Estimates, from a fitted model

# ML-estimated heat of formation [eV/at.]; ML-estimated bulk modulus B [GPa]; ML-estimated thermal conductivity λ [W/(m K)]
Ba3B2 -0.22 18 1.59
Cu3Al -0.18 130 151
Fe0.9215Ru0.0485Sb2 -0.07 90 3.87
Os3Tb (#221) -0.06 240 11.3
Ni6Nb7 μ phase -0.23 210 14.2
Au0.85Ga0.15 -0.05 140 44.9
Fe0.05Co0.95S1.33 -0.53 110 6.6
aluminum monosulfide (AlS) -1.22 32 11.6
NiCoTi2 (#221) -0.39 150 25.3
Be5Hf -0.24 130 37.6
Nd2Br3N -2.13 38 1.23
GaK -0.18 17 2.54
SiTe2H4S10 (#70) -0.21 17 1.18
K3NdFe2Cl10 -1.98 25 0.82
SrO2F2 -2.43 42 1.36
gallium(I) bromide (GaBr) -0.72 18 1.21
Hf5Sb3 -0.68 110 4.14
V2Sn2O7 -2.22 200 6.0
Ga0.25In0.75Se1.043 -0.61 32 1.99
CaSiP2 -0.83 65 7.7
Pr6YRhO12 -3.38 140 1.30
BiCoBa3P4 -0.94 48 1.40
Na1.95K0.05CO3 -1.96 43 1.78
ZnPN2 -0.57 170 12.1
Cu1.92B0.018N0.162O0.9 -0.45 100 2.33
C3P 0.26 44 45.3
Mn3I2O10 -1.19 60 2.10
Hf5Si3 -0.85 150 18.0
ZnTe4As5P2 -0.11 33 1.36
PbO1.72S0.15 -1.28 48 1.04
Pt2InTi -0.69 180 8.3
Rb2LuKCl6 -2.45 18 1.07